amorphous 64.1SiO2·28.2Nb2O5·7.7GeO2 / ML-r2SCAN (remark: a learned potential made the glass) / low-frequency dielectric constant 8.7
In(101) on Pt-ended PtCoO2(0001) (delafossite structure) / ML-r2SCAN+rVV10 (remark: this method failed a lab check) / ideal work of separation 4.05 J m-2
SrMgGe2Al (space group I-4m2, No. 119) / ML-r2SCAN / bare plasma frequency ω_pl 4.32 eV
Ge5O4N4 (space group F-43m, No. 216) / ML-r2SCAN / high-frequency dielectric constant ε_∞ (r2SCAN) 3.75